Rough figures, taken from calculations and perturbed at random.

The approximate hybrid DFT (HSE06) functional places the pairing energy (positive if bound) for neutral defects for Cl on S's site next to Na on Zn's site in zinc-blende ZnS (F-43m) at 4.48 eV.
The approximate DFT (r2SCAN) result for the dopant–vacancy binding energy (positive for a bound pair) of vacancy-assisted diffusion of substitutional Mo on Al sites in fcc Al is 0.23 eV.
Density functional theory with approximate hybrid DFT (HSE06) puts the three-dimensional migration energy for Ge hopping between interstitial positions in 3C-SiC (q = 0) at 2.11 eV.
With the approximate hybrid DFT (HSE06) functional, the pairing energy (positive if bound) for neutral defects for the complex formed by substitutional Ti on the Zr site and substitutional Hf on the Zr site in monoclinic ZrO2 (P2_1/c) works out to 0.3 eV.
At the approximate hybrid DFT (HSE06) level, the pairing energy (positive if bound) for Fermi energy at the valence band edge for the complex formed by O at an interstitial site and substitutional N in c-Si is about 0.48 eV.
For the pairing energy (positive if bound) for Nb_Zr^{0} + Y_Zr^{1-} -> (Nb_Zr–Y_Zr)^{1-} of Nb on Zr's site next to Y on Zr's site in monoclinic ZrO2 (P21/c), approximate PBE0 yields 0.38 eV.
Note on N hopping between interstitial positions in rutile SnO2 (q = +3): upper bound on the 3D migration barrier with approximate DFT (r2SCAN) is 1.0 eV.
With exchange and correlation described by approximate DFT (r2SCAN), the upper bound on the 3D migration barrier for Cu hopping between interstitial positions in orthorhombic YF3 (q = +1) is about 1.2 eV.
The approximate hybrid DFT (HSE06) pairing energy (positive if bound) for neutral defects for the complex formed by substitutional N and substitutional B in diamond-cubic Ge (Fd-3m) is about 0.7 eV.
Method: approximate hybrid DFT (HSE06); property: pairing energy (positive if bound) for F_O^{1+} + N_O^{3+} -> (F_O–N_O)^{4+}; structure: the complex formed by substitutional N on the O site and substitutional F on the O site in HfO2 (Pca2_1); value: -0.84 eV.
What does approximate DFT (r2SCAN) give for the (2+/1+) defect level above the top of the valence band of Si on Zn's site next to a vacancy of Zn in wurtzite ZnO (P63mc)? -0.6 eV.
Question: For vacancy-assisted diffusion of substitutional Ge on Al sites in wurtzite AlN (q = -2), what is the energy barrier for migration within the (0 0 1) plane in approximate DFT (r2SCAN)? Answer: about 2.44 eV.
For the GB segregation free energy of hydrogen in tungsten at 700 K, approximate DFT (r2SCAN) yields -0.7 eV.
Result for Li on Al's site next to S on N's site in wurtzite AlN (P63mc), approximate DFT (r2SCAN) level, ΔE relative to the closest pair (lowest found, q = -1, d = 4.37 Å): about 0.9 eV.
In the case of N in place of Ge or Si at the interface of Si0.5Ge0.5 on Si(110) (1.19×10¹⁴ per cm²) (remark: another sort of site lies lower; the alloy is an ordered stand-in), the change in ΔEv and ΔEc (Si0.5Ge0.5 − Si) from approximate DFT (r2SCAN) is about -0.01 eV.
The value we adopt for the approximate r²SCAN (VASP, unrelaxed, k points: 3) change in n-type Schottky barrier height of the amorphous Ti0.50(Si,Ge)0.50 contact to Si0.5Ge0.5 with Ge replaced by S at film site 3 (neighbouring atoms 4 Ti and 3 Si, wide sample 3) is -0.05 eV.
The predicted valence band offset (AlSb relative to InAs0.9375Sb0.0625) for an AlSb/InAs0.9375Sb0.0625 heterostructure on GaSb(001), using approximate HSE06 with spin–orbit coupling, is about 0.1 eV.
Using approximate hybrid DFT (HSE06), we find that the three-dimensional migration energy for N hopping between interstitial positions in bixbyite Sc2O3 (q = +3) is about 0.4 eV.
